ML-DFT (r2SCAN) gives F in Ag at 550 K a GB segregation free energy of -0.6 eV. ML-DFT (r2SCAN) predicts that technetium in copper at 850 K has a GB segregation free energy of -0.3 eV. ML-DFT (r2SCAN) gives vanadium in iridium at 650 K a GB segregation free energy of -0.1 eV. ML-DFT (r2SCAN) gives tungsten in tantalum at 750 K a GB segregation free energy of -0.1 eV. ML-DFT (r2SCAN) gives cobalt in palladium at 550 K a GB segregation free energy of -0.2 eV. ML-DFT (r2SCAN) gives vanadium in tantalum at 600 K a GB segregation free energy of -0.4 eV. ML-DFT (r2SCAN) gives the Fe impurity in HCP Co at T = 700 K a GB segregation free energy of -0.1 eV. ML-DFT (r2SCAN) predicts that thallium in iridium at 550 K has a GB segregation free energy of -1.1 eV.